ML-r2SCAN+rVV10 gives CuH29C31O4 (P-1, #2) an effective mass (holes) of 13.6 m₀.

ML-r²SCAN gives Hf3MoN6 (Pnma, #62) an effective mass (holes) of 0.97 m₀.

ML-r2SCAN+rVV10 predicts that Cs3RbPb2S6 (P-1, #2) has an effective mass (holes) of 5.9 m₀.

ML-r2SCAN+U predicts that Sr2MgMnO5 (Cmc21, #36) has an effective mass (holes) of 4.2 m₀.

ML-r2SCAN+rVV10 gives Ga2AlAsS3 (P212121, #19) an effective mass (holes) of 1.01 m₀.

ML-r2SCAN+rVV10 predicts that C15H14FeO4 (Cc) has an effective mass (holes) of 30.5 m₀.

ML-HSE06 with spin-orbit coupling where it matters, averaged at 300 K, over all directions gives InAsSe3 (Pnma, #62) an average hole effective mass (HSE06) of 0.98 m₀.

ML-r2SCAN+rVV10 predicts that NiAl2Y2Se6 (C2/m, #12) has an effective mass (holes) of 0.93 m₀.

ML-r2SCAN+rVV10 predicts that AgAuBr4 (C2/c, #15) has an effective mass (holes) of 1.80 m₀.

ML-r2SCAN+rVV10 predicts that Mg3TeS2 (Fdd2, #43) has an effective mass (holes) of 1.43 m₀.

ML-r²SCAN predicts that SrGa4S7 (C2/c, #15) has an effective mass (holes) of 1.30 m₀.

ML-r2SCAN+rVV10 predicts that RbAg2Cl3 (Cmcm, #63) has an effective mass (holes) of 1.70 m₀.

ML-r²SCAN gives HgCd2F6 (P-3m1, #164) an effective mass (holes) of 3.7 m₀.

ML-HSE06 with spin-orbit coupling where it matters, averaged at 300 K, over all directions gives C12H9CdCl2N3 (P-1, #2) an average hole effective mass (HSE06) of 4.5 m₀.

ML-r²SCAN predicts that Al3GaFe2B6O18 (Amm2, #38) has an effective mass (holes) of 5.6 m₀.

ML-r²SCAN predicts that K3TlAc2O6 (P21/c) has an effective mass (holes) of 3.5 m₀.